# A fitted model's guesses for real and hypothetical materials

SnIrSe4 (C2/m) by ML-PBEsol + spin-orbit coupling → resistivity ρ at 300 K 93 μΩ·cm
TaGa4Tc2Pt4 (R-3m) by ML-r2SCAN meta-GGA → resistivity ρ at 300 K 39.5 μΩ·cm
Y8Sc11 (Imm2) by ML-r2SCAN meta-GGA → resistivity ρ at 300 K 139 μΩ·cm
Ce2Y6Bi2S7 (Cm) by ML-r2SCAN meta-GGA → resistivity ρ at 300 K 58 μΩ·cm
InZn2Si2 (I4/mmm) by ML-PBEsol + spin-orbit coupling → resistivity ρ at 300 K 13.8 μΩ·cm
MnNi2 (P6/mmm) by ML-DFT (PBEsol) → resistivity ρ at 300 K 5.1 μΩ·cm
Bi5GeS5 (C2/m) by ML-DFT (PBEsol) → resistivity ρ at 300 K 71 μΩ·cm
Fe7Sn4Ir21 (P6222) by ML-DFT (PBEsol) → resistivity ρ at 300 K 100 μΩ·cm
CsC5 (C2/m) by ML-PBEsol + spin-orbit coupling → resistivity ρ at 300 K 12.6 μΩ·cm
Rh3Al5 (Cmmm) by ML-r2SCAN meta-GGA → resistivity ρ at 300 K 13.5 μΩ·cm
FeIrSb6 (C2/m) by ML-r2SCAN meta-GGA → resistivity ρ at 300 K 91 μΩ·cm
tin ditelluride (SnTe2) (P-3m1) by ML-r2SCAN meta-GGA → resistivity ρ at 300 K 72 μΩ·cm
Co3Ni3C (P-3m1) by ML-r2SCAN meta-GGA → resistivity ρ at 300 K 30.0 μΩ·cm
Nb4VMo (Cmc21) by ML-DFT (PBEsol) → resistivity ρ at 300 K 35.1 μΩ·cm
MgRhO3 (Cmcm) by ML-DFT (PBEsol) → resistivity ρ at 300 K 102 μΩ·cm
Ga4Ta3Se (R3m) by ML-r2SCAN meta-GGA → resistivity ρ at 300 K 63 μΩ·cm